Estimates for ideal, clean interfaces

[surrogate r2SCAN+rVV10] V(110) grown on HoMg(110): ideal work of separation = 2.94 J m⁻²
[surrogate r2SCAN+rVV10] CoPt(101) grown on LaOCl(001) (remark: this method failed a lab check: work of separation): ideal work of separation = 0.47 J m⁻²
[surrogate r2SCAN+rVV10] Im-3m Mo(110) on P63mc KSnAs(10-10) (remark: this method failed a lab check: work of separation): ideal work of separation = 2.19 J m⁻²
[surrogate r2SCAN+rVV10] ZrN(100) grown on LuNbO4(010) (remark: this method failed a lab check: work of separation): ideal work of separation = 1.19 J m⁻²
[surrogate r2SCAN+rVV10] B2O3(01−11) (trigonal boria type) with a Ce(001) overlayer (remark: this method failed a lab check: a work of adhesion's change between two substrates): ideal work of separation = 0.89 J m⁻²
[surrogate r2SCAN+rVV10] cubic PbTiO3(100) grown on CdTe(110): ideal work of separation = 0.38 J m⁻²
[surrogate r2SCAN+rVV10] Zn(0001) grown on W2C(010): ideal work of separation = 3.2 J m⁻²
[surrogate r2SCAN+rVV10] PtGe(001) grown on Y3Ge4(001): ideal work of separation = 2.04 J m⁻²